# A fitted model's guesses for possibly hypothetical materials (not calculations)

Calculations on amorphous Mg80Fe14Ti6 oxide with ML-r²SCAN+rVV10 (remark: a learned potential made the glass) yield a mass density (ρ) of 3.34 g/cm3. With ML-r²SCAN+rVV10, we obtain for amorphous Zr70Ta12Ti10Mo8 oxide (remark: a learned potential made the glass) a mass density (ρ) of 5.74 g/cm3. Calculations on amorphous Si21Sb8Se44As27 with ML-r²SCAN+rVV10 (remark: a learned potential made the glass) yield a mass density (ρ) of 3.96 g/cm3. With ML-r²SCAN+rVV10, we obtain for amorphous aluminum calcium silicon oxide (Ca/(Al+Ca+Si) = 0.4, Si/(Al+Ca+Si) = 0.1) (remark: a learned potential made the glass) a mass density (ρ) of 2.90 g/cm3. With ML-r²SCAN+rVV10, we obtain for amorphous Ta–Si–Te (11 at.% Ta, 66 at.% Si and 23 at.% Te) (remark: a learned potential made the glass) a mass density (ρ) of 4.65 g/cm3. With ML-r²SCAN+rVV10, we obtain for amorphous SrAlON (48.4 at.% Sr, 4.2 at.% Al, 32.7 at.% O and 14.7 at.% N) (remark: a learned potential made the glass) a mass density (ρ) of 4.18 g/cm3. Calculations on amorphous Co–Fe–B (50 at.% Co, 35 at.% Fe and 15 at.% B) with ML-DFT (r2SCAN) (remark: a learned potential made the glass) yield a mass density (ρ) of 8.04 g/cm3. Calculations on amorphous Co52Mg38Y10 oxide with ML-r²SCAN+rVV10 (remark: a learned potential made the glass) yield a mass density (ρ) of 4.61 g/cm3. Calculations on amorphous W57Ti30B13 with ML-DFT (r2SCAN) (remark: a learned potential made the glass) yield a mass density (ρ) of 13.32 g/cm3. With ML-r²SCAN+rVV10, we obtain for amorphous In–Ge–Te (53 at.% In, 18 at.% Ge and 29 at.% Te) (remark: a learned potential made the glass) a mass density (ρ) of 6.13 g/cm3. Calculations on amorphous SiMgON (33.6 at.% Si, 2.5 at.% Mg, 52.4 at.% O and 11.5 at.% N) with ML-r²SCAN+rVV10 (remark: a learned potential made the glass) yield a mass density (ρ) of 2.45 g/cm3. Calculations on amorphous Al28Ge19P53 with ML-r²SCAN+rVV10 (remark: a learned potential made the glass) yield a mass density (ρ) of 3.64 g/cm3. Calculations on amorphous Ti57W32Co11 with ML-DFT (r2SCAN) (remark: a learned potential made the glass) yield a mass density (ρ) of 9.63 g/cm3. Calculations on amorphous barium niobium lanthanum silicon oxide (Nb/(Ba+Nb+La+Si) = 0.22, La/(Ba+Nb+La+Si) = 0.21, Si/(Ba+Nb+La+Si) = 0.17) with ML-r²SCAN+rVV10 (remark: a learned potential made the glass) yield a mass density (ρ) of 5.05 g/cm3. With ML-r²SCAN+rVV10, we obtain for amorphous Si23S9Se68 (remark: a learned potential made the glass) a mass density (ρ) of 3.37 g/cm3. With ML-r²SCAN+rVV10, we obtain for amorphous In–Si–Se (47 at.% In, 24 at.% Si and 29 at.% Se) (remark: a learned potential made the glass) a mass density (ρ) of 5.43 g/cm3. With ML-r²SCAN+rVV10, we obtain for amorphous Al43Si43P14 oxide (remark: a learned potential made the glass) a mass density (ρ) of 2.47 g/cm3. With ML-r²SCAN+rVV10, we obtain for amorphous In14Se30Te56 (remark: a learned potential made the glass) a mass density (ρ) of 5.54 g/cm3. Calculations on amorphous BaAlSiON (26.4 at.% Ba, 11.8 at.% Al, 7.3 at.% Si, 45.7 at.% O and 8.7 at.% N) with ML-r²SCAN+rVV10 (remark: a learned potential made the glass) yield a mass density (ρ) of 4.75 g/cm3. With ML-r²SCAN+rVV10, we obtain for amorphous Ga43In17Se40 (remark: a learned potential made the glass) a mass density (ρ) of 5.33 g/cm3. Calculations on amorphous Al77Zr18Ti5 oxide with ML-r²SCAN+rVV10 (remark: a learned potential made the glass) yield a mass density (ρ) of 3.72 g/cm3. Calculations on amorphous P90Bi10 oxide with ML-r²SCAN+rVV10 (remark: a learned potential made the glass) yield a mass density (ρ) of 3.10 g/cm3. With ML-r²SCAN+rVV10, we obtain for amorphous B46Si34Nb20 oxynitride with 9% N (remark: a learned potential made the glass) a mass density (ρ) of 2.68 g/cm3. Calculations on amorphous Fe–Ta–Si–B (76 at.% Fe, 3 at.% Ta, 10 at.% Si and 11 at.% B) with ML-DFT (r2SCAN) (remark: a learned potential made the glass) yield a mass density (ρ) of 7.60 g/cm3.